# Estimates from a network trained on simulations for known or invented materials

When ErYSeO6 [P1] (absolute temperature 300 K) is calculated with ML-r²SCAN, the isotopically pure lattice thermal conductivity is 5.2 W/mK.
We ran ML-r²SCAN+rVV10 on iron(II) chloride [P2_1/c] (absolute temperature 300 K) and found that its isotopically pure lattice thermal conductivity is 2.74 W/mK.
When CaMnF4 [C2/c] (at 300 K) is calculated with ML-r²SCAN+U, the isotopically pure lattice thermal conductivity is 2.92 W/mK.
We ran ML-r²SCAN+rVV10 on ScLuS3 [Pnma] (temperature: 300) and found that its directionally averaged lattice thermal conductivity κ_l at room temperature for a monoisotopic composition (Peierls–Boltzmann equation, r2SCAN) is 2.28 W/mK.
We ran ML-r²SCAN on BaZnAsF [P4/nmm] (absolute temperature 300 K) and found that its isotopically pure lattice thermal conductivity is 4.2 W/mK.
We ran ML-r²SCAN on lithium sulphate [P2_1/c] (absolute temperature 300 K) and found that its isotopically pure lattice thermal conductivity is 3.20 W/mK.
When ordered Sr4Hf0.5Ti0.5N4 [C2/m] (absolute temperature 300 K) is calculated with ML-r²SCAN, the isotopically pure lattice thermal conductivity is 1.82 W/mK.
When RbNb3O8 [P-1] is calculated with ML-r²SCAN, the directionally averaged lattice thermal conductivity κ_l at room temperature for a monoisotopic composition (Peierls–Boltzmann equation, r2SCAN) is 1.85 W/mK.